Calculated results with some random noise added

## 2H-WSe2, nitrogen in place of one selenium atom next to oxygen on the selenium site
approximate HSE06 results
(0/-1) level measured from the valence band maximum: 0 eV

## monoclinic HfO2 (P21/c), Sr_Hf substitutional defect with Sn at a site normally held by Hf as its nearest neighbour
approximate HSE06 results
remark: the host may rearrange around Sn_Hf–Sr_Hf(0)
transition level above valence band (0/-2): 1.48 eV

## 3C-SiC, B occupying one C site with N substituting for C as its nearest neighbour
approximate HSE06 results
location of ε(+1/0) above the valence band edge: -0.09 eV

## A-La2O3, Hf on La's site next to a vacancy of La
approximate HSE06 results
thermodynamic charge transition level (0/-2) from the valence band: 1.71 eV

## InGaZnO4 (P2/m), W_In substitution paired with a H interstitial, an ordered alloy
approximate HSE06 results
+3/+2 charge-state transition energy above the VBM: 2.48 eV

## hafnon, HfSiO4, La-on-Hf substitution in the first coordination shell of N on the O sublattice
approximate HSE06 results
remark: La_Hf–N_O(+4) may not be converged; the host may rearrange around La_Hf–N_O(+3); the host may rearrange around La_Hf–N_O(+4)
transition level above valence band (+4/+3): 1.53 eV

## bulk hexagonal BN, Al on B's site next to Si on B's site
approximate HSE06 results
E(+1/0) − E_VBM: 2.72 eV

## m-ZrO2, Hf_Zr substitutional defect and the Ge_Zr substitutional defect on neighbouring sites
approximate HSE06 results
transition level above valence band (0/-2): 3.08 eV

## β-Si3N4, B at a site normally held by Si in the first coordination shell of the N monovacancy
approximate HSE06 results
thermodynamic charge transition level (+2/0) from the valence band: 1.33 eV

## θ-Al2O3, nearest-neighbour configuration of H at an interstitial site and an extra H atom between lattice sites
approximate HSE06 results
(0/-2) level measured from the valence band maximum: 5.04 eV

## HfZrO4 (Pc), complex of a N_O substitution and substitutional nitrogen on the oxygen sublattice, an ordered alloy
approximate HSE06 results
+1/-2 ionization level above the VBM: 2.64 eV

## alpha-quartz SiO2 (P3221), C on O's site next to Mg on Si's site
approximate HSE06 results
remark: C_O–Mg_Si(+2) has rearranged away from the named sites; C_O–Mg_Si(+2) may not be converged; C_O–Mg_Si(+1) may not be converged
ε(+2/+1) − E_V: 3.27 eV

## rhombohedral LaAlO3 (R-3c), one N atom in place of a host O atom and Ca occupying one La site on neighbouring sites
approximate HSE06 results
remark: the host may rearrange around Ca_La–N_O(+1)
energy of the +1/-1 transition above the valence band top: 1.52 eV

## wurtzite GaN (P63mc), substitutional Li on the Ga sublattice next to a Mg atom occupying a Ga site
approximate HSE06 results
-2/-3 charge-state transition energy above the VBM: 2.29 eV

## Si-I, nearest-neighbor pair of Ga in place of one Si atom and B at a Si site
approximate HSE06 results
transition level for -1/-2 relative to the VBM: 0.1 eV

## rock-salt MgO, Na on Mg's site next to Ti on Mg's site
approximate HSE06 results
thermodynamic charge transition level (+1/0) from the valence band: 3.06 eV